## Cr3CsS3 (P6_3/m)
ML-r2SCAN meta-GGA results
ΔEf: -1.01 eV atom⁻¹